Surrogate-model predictions

With ML-predicted HSE06, we obtain for the W_Hf-C_i pair in monoclinic HfO2 a binding energy of the -2 complex of 0.91 eV.